Surrogate-model predictions

* polar orthorhombic HfO2, P on O's site next to interstitial H: ML-estimated HSE06 (remark: shallow levels aren't counted) transition level for +6/+4 relative to the VBM 1.84 eV